Estimated by a model fitted to DFT

{"compound": "Tl(0001)/Al-terminated γ-LiAlO2-structured LiAlO2(101) interface", "method": "ML-predicted r2SCAN+rVV10", "remark": "this method failed a lab check: a work of adhesion's change between two substrates", "work of separation [J/m²]": 0.67}
{"compound": "Y2BiO2(001)/Al(100)", "method": "ML-predicted r2SCAN+rVV10", "work of separation [J/m²]": 2.2}
{"compound": "Pnma Ir2Si(001) on Pnma ZrPtGe(001)", "method": "ML-predicted r2SCAN+rVV10", "work of separation [J/m²]": 3.78}
{"compound": "TiAlN2(110) [rock salt (100)]/BaZnOS(010)", "method": "ML-predicted r2SCAN+rVV10", "remark": "this method failed a lab check: work of separation", "work of separation [J/m²]": 0.57}
{"compound": "NiAs(10-10)/CuInTe2(110)", "method": "ML-predicted r2SCAN+rVV10", "remark": "this method failed a lab check: work of separation", "work of separation [J/m²]": 0.6}
{"compound": "Be(0001)/Pb-terminated tetragonal perovskite-structured PbTiO3(100) interface", "method": "ML-predicted r2SCAN+rVV10", "remark": "this method failed a lab check: a work of adhesion's change between two substrates", "work of separation [J/m²]": 0.59}
{"compound": "I41/amd YSi2(103) on P-3m1 SrMg2Sb2(0001)", "method": "ML-predicted r2SCAN+rVV10", "remark": "this method failed a lab check: work of separation", "work of separation [J/m²]": 0.72}
{"compound": "PrMg(110)/KErTe2(10-14)", "method": "ML-predicted r2SCAN+rVV10", "remark": "this method failed a lab check: work of separation", "work of separation [J/m²]": 0.98}
{"compound": "Cmcm YSi(111) on Fm-3m NiSi2(110)", "method": "ML-predicted r2SCAN+rVV10", "work of separation [J/m²]": 2.17}
{"compound": "Fm-3m NdSb(100) on F-43m BP(100)", "method": "ML-predicted r2SCAN+rVV10", "remark": "this method failed a lab check: work of separation", "work of separation [J/m²]": 2.06}
{"compound": "CaAl4O7(100)/InPS4(100)", "method": "ML-predicted r2SCAN+rVV10", "work of separation [J/m²]": 0.68}
{"compound": "RuAl(110) on CoSi(110) (FeSi structure)", "method": "ML-predicted r2SCAN+rVV10", "remark": "this method has passed no lab check, and failed one on pairs that react", "work of separation [J/m²]": 3.79}
{"compound": "NdTe(100)/RbTmO2(0001)", "method": "ML-predicted r2SCAN+rVV10", "remark": "this method failed a lab check: work of separation", "work of separation [J/m²]": 0.23}
{"compound": "Nb2B3(010)/rhombohedral BaTiO3(11-20)", "method": "ML-predicted r2SCAN+rVV10", "remark": "this method failed a lab check: work of separation", "work of separation [J/m²]": 2.04}
{"compound": "Cr(110) on ZrC(001) (rock salt structure)", "method": "ML-predicted r2SCAN+rVV10", "remark": "this method has passed no lab check, and failed one on pairs that react", "work of separation [J/m²]": 3.28}
{"compound": "CaGeN2(100)/TiO2(101) (I41/amd)", "method": "ML-predicted r2SCAN+rVV10", "work of separation [J/m²]": 1.73}